These calculated values have been blurred a little, so none is exact.

Based on approximate r2SCAN (VASP, relaxed), the segregation energy from the bulk for the a-Ti0.50(Si,Ge)0.50/Si0.5Ge0.5 interface with Ga replacing Ge at site 1 of the amorphous film (5 Ti and 1 Ge neighbours, sample 13) is estimated at -0.58 eV.
Approximate r2SCAN (VASP, unrelaxed, k points: 2) segregation energy from the bulk for sample 2 of the junction between amorphous Ti0.50Ge0.50 and the underlying Ge with one B atom in an interstice of the film (site 1, coordination shell of 3 Ti and 5 Ge): -0.64 eV.
For the segregation energy from the bulk of P_Ge at the a-Ti0.50(Si,Ge)0.50/Si0.5Ge0.5 contact (plane 3, site 4, 3 Ge + 1 Si neighbours, sample 4), approximate r2SCAN (VASP, relaxed) yields about -0.36 eV.
As for substitutional B on Si site 2 (2 Ge and 2 Si neighbors) in layer 4 of the a-Ti0.50(Si,Ge)0.50/Si0.5Ge0.5 interface (sample 13), the segregation energy from the bulk with approximate r2SCAN (VASP, relaxed) comes out at 0.0 eV.
If approximate r2SCAN (VASP, relaxed) is used for the sulfur impurity occupying germanium site 7 in plane 3, surrounded by 2 Ge and 2 Si, at an amorphous Ti0.50(Si,Ge)0.50 contact on Si0.5Ge0.5 (wide sample 1), the resulting segregation energy from the bulk is -1.95 eV.
For the segregation energy from the bulk of substitutional Sb on Si site 1 of plane 2, with 4 Si nearest neighbors, in sample 1 of an amorphous Ti0.50Si0.50 contact to Si, approximate r2SCAN (VASP, relaxed, k points: 4, spin orbit: False) yields about -0.43 eV.
System: Se substituting for Si in plane 3 (site 5, 4 Si neighbors) at the a-Ti0.50Si0.50/Si interface, wide sample 7; functional: approximate HSE06 with spin–orbit coupling; segregation energy from the bulk: about -1.40 eV.
The approximate HSE06 (VASP, unrelaxed) number for the segregation energy from the bulk of gallium incorporated on the silicon site surrounded by 1 Ti, 2 Ge and 2 Si (plane 2, site 2) in sample 2 of Si0.5Ge0.5 contacted with amorphous Ti0.50(Si,Ge)0.50 is -1.12 eV.
Here the segregation energy from the bulk for Se for Si in plane 1 (site 1, with 4 Si as neighbours) at a contact of amorphous Ti0.33Si0.67 on Si, sample 2 is given by approximate r2SCAN (VASP, unrelaxed) as -1.23 eV.
The segregation energy from the bulk for Se for Si in plane 1 (site 1, with 1 Ge and 3 Si as neighbours) at a contact of amorphous Ti0.50(Si,Ge)0.50 on Si0.5Ge0.5, wide sample 6, according to approximate HSE06 with spin–orbit coupling, is -1.76 eV.
For substitutional As on Si site 8 (3 Ti, 1 Ge and 1 Si neighbors) in the amorphous Ti0.50(Si,Ge)0.50 contact layer on Si0.5Ge0.5 (sample 7), the approximate HSE06 with spin–orbit coupling segregation energy from the bulk is about -1.57 eV.
With the approximate HSE06 (Ansatz, unrelaxed, k points: 2) functional, the segregation energy from the bulk for P for Si in plane 1 (site 3, with 4 Co and 2 Si as neighbours) at a contact of amorphous Co0.50Si0.50 on Si, sample 1 works out to about -0.66 eV.
Within approximate r2SCAN (VASP, unrelaxed), the segregation energy from the bulk for an amorphous Ti0.50(Si,Ge)0.50 contact to Si0.5Ge0.5 with Ge replaced by Se in the film (site 1 of wide sample 3, neighbors: 5 Ti, 1 Ge) comes to -2.69 eV.
Within approximate HSE06 with spin–orbit coupling, the segregation energy from the bulk for C for Si in plane 4 (site 1, with 2 Ge and 2 Si as neighbours) at a contact of amorphous Ti0.62(Si,Ge)0.38 on Si0.5Ge0.5, sample 1 comes to 0.08 eV.
